{"formula": "two-layer NiS2Cl2", "xc": "ML-r²SCAN+rVV10", "remark": "this method failed a lab check", "interfacial work of separation [J m⁻²]": 0.238}
{"formula": "two-layer NaSbO2", "xc": "ML-r²SCAN+rVV10", "remark": "this method failed a lab check", "interfacial work of separation [J m⁻²]": 0.317}
{"formula": "two-layer AgTe", "xc": "ML-r²SCAN+rVV10", "remark": "this method failed a lab check", "interfacial work of separation [J m⁻²]": 0.366}
{"formula": "two-layer VTe2", "xc": "ML-r²SCAN+rVV10", "remark": "this method failed a lab check", "interfacial work of separation [J m⁻²]": 0.361}
{"formula": "two-layer TaTcTe4", "xc": "ML-r²SCAN+rVV10", "remark": "this method failed a lab check", "interfacial work of separation [J m⁻²]": 0.346}
{"formula": "bilayer NbTe4I", "xc": "ML-r²SCAN+rVV10", "remark": "this method failed a lab check", "interfacial work of separation [J m⁻²]": 0.284}
{"formula": "two-layer Ta2S3", "xc": "ML-r²SCAN+rVV10", "remark": "this method failed a lab check", "interfacial work of separation [J m⁻²]": 0.368}
{"formula": "two-layer NbRuTe4", "xc": "ML-r²SCAN+rVV10", "remark": "this method failed a lab check", "interfacial work of separation [J m⁻²]": 0.372}